Values estimated by a neural network for possibly hypothetical materials (not calculations).

| Formula | Space group | Case | Functional | Migration energy [eV] |
|---|---|---|---|---|
| La3CuSiSe7 | P63 | Cu migration by the interstitial mechanism, charge: 1, path: the easiest | ML-HSE06 on a learned potential's paths | 0.19 |
| BiCuSe2 | Pnma | Se migration by the vacancy mechanism, charge: -2, path: the easiest | ML-HSE06 on a learned potential's paths | 0.75 |
| YPS | P21/c, no. 14 | yttrium diffusion via vacancies, ion charge: 3, path: the easiest | ML-HSE06 on a learned potential's paths | 1.61 |
| In4ScY3 | P4/mmm, no. 123 | diffusion of interstitial indium, path: the easiest | ML-r²SCAN on a learned potential's paths | 0.42 |
| InZn2Y2 | P4/mbm, no. 127 | yttrium diffusion via vacancies, path: the easiest | ML-r²SCAN on a learned potential's paths | 1.42 |
| strontium monoxide | Fm-3m, no. 225 | oxygen diffusion via vacancies, ion charge: -2, path: the easiest | ML-r²SCAN on a learned potential's paths | 1.65 |
| Zn5TlCl11 | C2/m, no. 12 | chlorine diffusion via vacancies, ion charge: -1, path: the easiest | ML-HSE06 on a learned potential's paths | 0.60 |
| SrZn4Te5 | P213 | Sr migration by the interstitial mechanism, charge: 2, path: the easiest | ML-HSE06 on a learned potential's paths | 0.74 |
| Ga2Cu2La | I4/mmm, no. 139 | lanthanum diffusion via vacancies, path: the easiest | ML-r²SCAN on a learned potential's paths | 2.72 |
| Mg2Ge | Fm-3m | Mg migration by the vacancy mechanism, charge: 2, path: the easiest | ML-r²SCAN on a learned potential's paths | 0.51 |
| Al3Sc4Y2C3 | C2/c, no. 15 | scandium diffusion via vacancies, path: the easiest | ML-r²SCAN on a learned potential's paths | 1.99 |
| Zr6NiSe2 | I4/mmm | Se migration by the vacancy mechanism, path: the easiest | ML-r²SCAN on a learned potential's paths | 1.83 |